Surrogate-model predictions

formula; case; method; remark; (-/2-) thermodynamic transition level above the valence band edge [eV]
monoclinic zirconia; carbon-tungsten pair (C_Zr–W_Zr); surrogate HSE; shallow levels aren't counted; 4.11